Estimated by a model fitted to DFT

Q: What does ML-predicted HSE06 give for one P atom in place of a host C atom next to In on the Si sublattice in 4H-SiC?
A: The binding energy with the Fermi level at mid-gap is 0.38 eV.